Approximate values: calculated results with some random noise added.

What does approximate hybrid DFT (HSE06) give for the binding energy (positive if they attract) (between neutral defects) of a Hf–Hf defect pair (Hf_Al–Hf_Al) in theta-alumina? about 0.38 eV.
Going by approximate r2SCAN+rVV10, the work of separation for Pd(111)/wolframite-structured InTaO4(010) (remark: this method failed a lab check: a work of adhesion's change between two substrates) should be 1.1 J/m².
According to approximate hybrid DFT (HSE06), the metastable transition level below conduction band (-4/-5) for a Si–F defect pair (Si_La–F_O) in hexagonal lanthanum oxide (P-3m1) (remark: some electrons of F_O–Si_La(-5) may be the host's own; F_O–Si_La(-5) may not be converged; the host may rearrange around F_O–Si_La(-5)) equals about 1.72 eV.
Going by approximate r2SCAN (VASP, relaxed), the shift of the electron barrier for the Si/amorphous Ti0.50Si0.50 interface (sample 11) with As in place of Si at site 1 of layer 1 (neighboring atoms: 3 Ti and 3 Si) should be about 0.0 eV.
For the transition level below conduction band (+3/+1) for a Ga–B defect pair (Ga_i–B_Ga) in wurtzite gallium nitride (remark: B_Ga–Ga_i(+3) has rearranged away from the named sites), the approximate hybrid DFT (HSE06) value is 1.25 eV.
With approximate r2SCAN+rVV10 with HSE06 band edges, the conduction offset (film less substrate) for the Li2O(111) (Fm-3m)/NbBO4(100) (I41/amd) heterointerface is about 1.76 eV.
Checked the approximate r2SCAN with HSE06 band edges electron barrier for a CaSi/ZnS(110) Schottky contact (remark: this method failed a lab check: a barrier's change between two contacts on one III–V crystal; this method failed a lab check: a barrier's change between two nitrides or other such compounds on Si or Ge) and got about 0.84 eV.
Turning to Sn in place of Ge or Si at the interface of Si on Si0.75Ge0.25(001) (1.66×10¹⁴ per cm²) (remark: the alloy is an ordered stand-in), the approximate DFT (r2SCAN) partition energy (inside Si less inside Si0.75Ge0.25) amounts to about 0.09 eV.
